formula; symmetry; system; functional; remark; result
CdLaNaSe₃; Cmcm; -; ML-r2SCAN+rVV10; -; E_form -1.50 eV atom⁻¹
BiSe4; P21/c; (100) surface; ML-RPBE; -; OH adsorption energy (RPBE) 1.04 eV
Sn6Se5; C2/m; -; ML-DFT (r2SCAN); -; room-temperature resistivity 96 μΩ·cm
N₂NaW; R3̄m; (0001) face; ML-DFT-PBEsol; -; γ_surf 1.00 J m-2
SiC; P3m1; P on Si's site; ML-hybrid DFT (HSE06); further charges may be stable; (+/0) thermodynamic transition level above the valence band edge 2.73 eV
Ag₄Pd₃Sr₄; Immm; -; ML-DFT (r2SCAN); -; intraband plasma frequency 3.73 eV
AgS₅TiY₂; Cmc2₁; -; ML-DFT (r2SCAN); -; hole effective mass mh* 5.8 m_e
ruthenium aluminide (110)/gallium nitride (101̄0); -; -; ML-r2SCAN+rVV10 with HSE06 band edges; -; electron injection barrier 1.41 eV